# Neural-network predictions for materials that may not exist (not first-principles results)

wurtzite-derived Zn<sub>2</sub>PN<sub>3</sub>
functional: ML-r2SCAN meta-GGA
average lattice thermal conductivity κ<sub>L</sub> at room temperature without isotope scattering (Boltzmann transport equation, r2SCAN): 31.0 W/mK

Y3MnAlS7 [P21], temperature: 300
functional: ML-r2SCAN meta-GGA
average lattice thermal conductivity κ<sub>L</sub> at room temperature without isotope scattering (Boltzmann transport equation, r2SCAN): 1.34 W/mK

Cs3TiTe4Se3 [C2/m]
functional: ML-r2SCAN+rVV10
average lattice thermal conductivity κ<sub>L</sub> at room temperature without isotope scattering (Boltzmann transport equation, r2SCAN): 0.35 W/mK

Ag2GaBSe4 [I-4], at 300 K
functional: ML-r2SCAN meta-GGA
isotopically pure lattice thermal conductivity: 0.62 W/mK

SnTe<sub>2</sub> [I-42d], temperature: 300
functional: ML-r2SCAN meta-GGA
average lattice thermal conductivity κ<sub>L</sub> at room temperature without isotope scattering (Boltzmann transport equation, r2SCAN): 0.83 W/mK

C<sub>12</sub>H<sub>8</sub>N<sub>6</sub>O<sub>2</sub>S<sub>2</sub> [P1], temperature: 300
functional: ML-r2SCAN meta-GGA
average lattice thermal conductivity κ<sub>L</sub> at room temperature without isotope scattering (Boltzmann transport equation, r2SCAN): 1.87 W/mK

Cd<sub>3</sub>Ga<sub>6</sub>Po<sub>4</sub>Se<sub>8</sub> [P2<sub>1</sub>]
functional: ML-r2SCAN+rVV10
average lattice thermal conductivity κ<sub>L</sub> at room temperature without isotope scattering (Boltzmann transport equation, r2SCAN): 2.09 W/mK

Cu4V2O9 [P-3c1], at 300 K
functional: ML-r2SCAN meta-GGA
isotopically pure lattice thermal conductivity: 2.48 W/mK